# Learned estimates of DFT results for known or invented materials (not simulated directly)

Q: What does ML-r2SCAN+rVV10 give for Zn3Ba2Se5 (space group #15)?
A: The effective mass (holes) is 0.97 m_e.

Task: estimate the ML-r2SCAN result for CuZr2YF13 (space group #4).
Answer: effective mass (holes) 39 m_e

Task: estimate the ML-r2SCAN result for Sc3LuGd4O12 (space group #2).
Answer: effective mass (holes) 3.01 m_e

Task: estimate the ML-r2SCAN result for Ba3SiTe3S2O18 (space group #12).
Answer: effective mass (holes) 4.0 m_e